Approximate values from a learned model for real and hypothetical materials (not calculations).

ML-r²SCAN run on Mg4Pd11Sc3 [P63/mmc, #194] finished: states at the Fermi level = 0.37 per eV per atom